Rough figures, taken from calculations and perturbed at random.

The transition level below conduction band (0/-2) obtained with approximate HSE for Be on B's site next to interstitial H in BN (F-43m) is about 0.2 eV.
The approximate r²SCAN+rVV10 with HSE06 band edges number for the conduction offset (film less substrate) of rhombohedral BaTiO3(11-20)/tetragonal Ba2SnO4(001) is -2.0 eV.
Approximate r²SCAN (Ansatz, on VASP's structure, k points: 4) puts the segregation energy from the bulk for Se for Ge in plane 4 (site 3, with 1 Ge and 3 Si as neighbours) at a contact of amorphous Ti0.33(Si,Ge)0.67 on Si0.5Ge0.5, sample 4 at -0.64 eV.
For a SnS/GaTe van der Waals heterostructure, the electron barrier from the lower sheet into the upper at the approximate r²SCAN+rVV10 with HSE06 band edges level of theory is 0.72 eV.
The table lists the approximate HSE binding energy (positive if they attract) (Fermi level at the host's own trapped hole's level) for S on O's site next to Ta on Hf's site in monoclinic HfO2 (P21/c) (remark: the host may rearrange around S_O–Ta_Hf(+7); S_O–Ta_Hf(+7) may not be converged; S_O(+8) may not be converged; a level of S_O–Ta_Hf may be missing) as -2.07 eV.
Note on Mg on Si's site next to N on O's site in α-quartz SiO2 (P3221) (remark: Mg_Si–N_O can rearrange into a lower defect): transition level below conduction band (+1/0) with approximate HSE is 5.30 eV.
Q: What is the approximate HSE transition level below conduction band (+2/+1) for the complex formed by an interstitial H atom and C incorporated on the B sublattice in c-BN? A: 4.5 eV.
The predicted electron barrier from the first layer into the second for the InAs1−xSbx (x = 0.1875)/AlSb interface grown on GaSb(110), using approximate HSE06 with spin–orbit coupling, is 1.20 eV.
In approximate HSE, the binding energy (positive if they attract) (between neutral defects) associated with the complex formed by a P monovacancy and Sn incorporated on the In sublattice in InP is about 1.52 eV.
Within the approximate HSE approximation, the transition level above valence band (+7/+5) for the complex formed by an interstitial Li atom and C incorporated on the O sublattice in monoclinic HfO2 (remark: the host may rearrange around C_O–Li_i(+7); C_O–Li_i(+7) may not be converged; C_O–Li_i(+5) may not be converged) takes the value about 2.14 eV.
For the complex formed by Y incorporated on the Al sublattice and O incorporated on the N sublattice in AlN, we find the approximate r²SCAN metastable transition level above valence band (0/-1) to be 4.8 eV.
